Note: every value here is a machine-learned estimate of the named method's result; none was calculated or measured. Some random noise has been added.

For Ta(110) on Fe2P-type Pd2Si(10-11) with a sheet density of 8.2e14 Zr atoms per cm² between them (remark: not checked against measurements), the estimated r2SCAN work of separation (relaxed separated slabs minus the joined interface, per unit area, with the impurity on its preferred side) is 3.4 J/m2.
In the estimated r2SCAN description of the Sn(100)/GaN(10-10) (wurtzite structure) boundary decorated with F at 12.2 atoms per nm² (remark: not checked against measurements), the relaxed separation work is 1.5 J/m2.
If estimated r2SCAN is used for NiAl(110) in contact with antifluorite-type Li2O(110) across an interface containing 9.1e14 N atoms per square centimetre (remark: not checked against measurements), the resulting relaxed separation work is 1.63 J/m2.
The estimated r2SCAN+rVV10 prediction for the work of adhesion (energy per area to part the interface into relaxed surfaces, leaving the impurity where the energy is lower) of Al3Sc(111) on B-ended VB2(0001) (aluminium diboride structure) with 6.1 atoms/nm² of F between them (remark: this method has passed no lab check, and failed one on pairs that react) is 2.43 J/m2.
In the case of RuAl(110) bonded to YB2(10-11) (aluminium diboride structure) with 0.25 ML of O in between (remark: not checked against measurements), the relaxed work of adhesion from estimated r2SCAN is about 1.9 J/m2.
The relaxed adhesion energy (work per area to split the interface, minimized over which surface keeps the impurity) obtained with estimated r2SCAN+rVV10 for Ga(010) in contact with BeO(11-20) (wurtzite structure) across an interface containing 4.9e14 C atoms per square centimetre (remark: this method failed a lab check: a work of adhesion's change between two substrates) is about 0.3 J/m².
With exchange and correlation described by estimated r2SCAN, the interfacial work of separation (both surfaces relaxed, impurity retained by the one that binds it more strongly) for the Cu(001)/WC-ended W2C(110) (ζ-Fe2N structure) junction incorporating 1.1e15 atoms/cm² of N (remark: not checked against measurements) is 1.4 J/m².
Result for Sn(100) on Mo2N(100) (anti-anatase structure) with 2.0 atoms/nm² of Mg where the two meet (remark: not checked against measurements), estimated r2SCAN level, relaxed separation work: 1.7 J/m2.
[estimated r2SCAN] The relaxed separation work (lower of the values for leaving the impurity on the film or on the substrate) for the AgMg(110)-on-CuAl2-type W2B(101) interface carrying an amount of N equivalent to 0.19 ML (remark: not checked against measurements) is 2.3 J/m².
The estimated r2SCAN impurity-modified work of separation for a layer of AgMg(110) on a substrate of N-ended ε-Fe2N-type Ta2N(11-21) with 2.9 atoms/nm² of F sandwiched between them (remark: not checked against measurements) is about 0.84 J/m2.
